Machine-learning estimates, not calculations

We ran ML-estimated r²SCAN+rVV10 on TaO₂ (100)/Zn₂SnO₄ (100) [spinel (110)] (remark: this method failed a lab check: work of separation) and found that its work of separation W_sep is 1.77 J/m^2.
When ZrW₂ (110)/Pd₄S (110) is calculated with ML-estimated r²SCAN+rVV10, the work of separation W_sep is 5.49 J/m^2.
When Pm-3m Ti3AlN(100) on Fm-3m TaC(100) is calculated with ML-estimated r²SCAN+rVV10, the work of separation W_sep is 2.62 J/m^2.
We ran ML-estimated r²SCAN+rVV10 on Ni(001) on SnO(001) (litharge structure) (remark: this method failed a lab check: a work of adhesion's change between two substrates) and found that its work of separation W_sep is 2.07 J/m^2.
When TiSb₂ (101)/PrH₂ (110) is calculated with ML-estimated r²SCAN+rVV10, the work of separation W_sep is 1.49 J/m^2.
When the Pt (111)–B-type pentoxide-type Ta₂O₅ (111) interface is calculated with ML-estimated r²SCAN+rVV10 (remark: this method failed a lab check: a work of adhesion's change between two substrates), the work of separation W_sep is 1.05 J/m^2.
When Sb (0001)/ZrS (001) is calculated with ML-estimated r²SCAN+rVV10, the work of separation W_sep is 0.48 J/m^2.
We ran ML-estimated r²SCAN+rVV10 on C2/m CoGe(110) on P21/m MoTe2(001) and found that its work of separation W_sep is 1.23 J/m^2.
We ran ML-estimated r²SCAN+rVV10 on PbSb₂O₆ (101̄1)/CdCl₂ (0001) and found that its work of separation W_sep is 0.24 J/m^2.
When B (011̄2)/BaTiF₆ (011̄2) is calculated with ML-estimated r²SCAN+rVV10, the work of separation W_sep is 1.42 J/m^2.
When the Ag (001)–WC-terminated ζ-Fe2N-type W₂C (110) interface is calculated with ML-estimated r²SCAN+rVV10 (remark: this method has passed no lab check, and failed one on pairs that react), the work of separation W_sep is 2.37 J/m^2.
When Pm-3m ZrIr3(100) on P63/mmc TiSe(10-10) is calculated with ML-estimated r²SCAN+rVV10, the work of separation W_sep is 3.5 J/m^2.
When Ga (100)/Ta₅N₆ (0001) is calculated with ML-estimated r²SCAN+rVV10, the work of separation W_sep is 2.32 J/m^2.
When ScPtSb (110)/Cu₃NbS₄ (110) is calculated with ML-estimated r²SCAN+rVV10, the work of separation W_sep is 1.19 J/m^2.
We ran ML-estimated r²SCAN+rVV10 on Rh₂P (100)/NiGe (011) and found that its work of separation W_sep is 3.98 J/m^2.
When P63/mmc V2AlC(0001) on Pm-3m PrB6(111) is calculated with ML-estimated r²SCAN+rVV10, the work of separation W_sep is 4.05 J/m^2.
We ran ML-estimated r²SCAN+rVV10 on YPt₂ (110)/TiIr₃ (110) and found that its work of separation W_sep is 4.67 J/m^2.
When NiAl(110) on Hf-ended SrHfO3(010) (orthorhombic perovskite structure) is calculated with ML-estimated r²SCAN+rVV10 (remark: this method failed a lab check: a work of adhesion's change between two substrates), the work of separation W_sep is 1.3 J/m^2.
We ran ML-estimated r²SCAN+rVV10 on K₂PtS₂ (011)/GeSe (001) and found that its work of separation W_sep is 0.31 J/m^2.
We ran ML-estimated r²SCAN+rVV10 on CaNb₂O₄ (010)/CuAlS₂ (101) and found that its work of separation W_sep is 0.95 J/m^2.
When ZrB₁₂ (110)/Rb₂Te (110) is calculated with ML-estimated r²SCAN+rVV10 (remark: this method failed a lab check: work of separation), the work of separation W_sep is 0.93 J/m^2.
When MoSi₂ (001)/AuSn (0001) is calculated with ML-estimated r²SCAN+rVV10, the work of separation W_sep is 2.45 J/m^2.
When P63/mmc Zn(0001) on P4/nmm LaCuOSe(101) is calculated with ML-estimated r²SCAN+rVV10 (remark: this method failed a lab check: work of separation), the work of separation W_sep is 0.78 J/m^2.
We ran ML-estimated r²SCAN+rVV10 on hexagonal CdSe (0001)B/RbLaS₂ (0001) and found that its work of separation W_sep is 0.6 J/m^2.
We ran ML-estimated r²SCAN+rVV10 on Sr(001) on Ta-ended TaN(0001) (tungsten carbide structure) (remark: this method has passed no lab check, and failed one on pairs that react) and found that its work of separation W_sep is 2.14 J/m^2.
When CaI₂ (0001)/CaP (101̄0) is calculated with ML-estimated r²SCAN+rVV10, the work of separation W_sep is 0.33 J/m^2.
We ran ML-estimated r²SCAN+rVV10 on SnTe (100)/KI (100) and found that its work of separation W_sep is 0.21 J/m^2.
When ScAl₃ (110)/V₈N (110) is calculated with ML-estimated r²SCAN+rVV10, the work of separation W_sep is 4.1 J/m^2.
When Fm-3m Fe3Al(110) on R-3m Ba3Nb2O8(01-12) is calculated with ML-estimated r²SCAN+rVV10 (remark: this method failed a lab check: work of separation), the work of separation W_sep is 1.07 J/m^2.
We ran ML-estimated r²SCAN+rVV10 on Cu₃Au (100)/LaS (100) and found that its work of separation W_sep is 1.76 J/m^2.
When Er₂O₂Se (0001)/KBr (100) is calculated with ML-estimated r²SCAN+rVV10, the work of separation W_sep is 0.28 J/m^2.
When Cu₃Sn (001)/MgGeAs₂ (001) is calculated with ML-estimated r²SCAN+rVV10 (remark: this method failed a lab check: work of separation), the work of separation W_sep is 1.51 J/m^2.